Machine-learning estimates, not calculations

NaLuS2(0001) [R-3m] on an Ag2BaGeS4(100) [I-42m] substrate / ML-predicted r²SCAN+rVV10 / work of separation: 0.29 J/m²
Ti3Al(0001) [P63/mmc] on a CoSi2(111) [Fm-3m] substrate / ML-predicted r²SCAN+rVV10 / work of separation: 3.99 J/m²
Y2C(0001) [R-3m] on an YPt2(110) [Fd-3m] substrate / ML-predicted r²SCAN+rVV10 / work of separation: 3.13 J/m²
MgSc2S4(110) [Fd-3m] on a B6P(10-11) [R-3m] substrate / ML-predicted r²SCAN+rVV10 / work of separation: 1.23 J/m²
LiPd(10-10) [P-6m2] on a LaLuO3(100) [Pnma] substrate / ML-predicted r²SCAN+rVV10 (remark: this method failed a lab check: work of separation) / work of separation: 1.44 J/m²
Fm-3m NbN(100) on P-4m2 HgCdTe2(001) [zincblende (100)] / ML-predicted r²SCAN+rVV10 (remark: this method failed a lab check: work of separation) / work of separation: 0.84 J/m²
I4/mmm TaNi2(001) on R-3m Sb(0001) / ML-predicted r²SCAN+rVV10 / work of separation: 1.91 J/m²
F-43m ZnS(100) on I41/a BaWO4(112) / ML-predicted r²SCAN+rVV10 / work of separation: 0.69 J/m²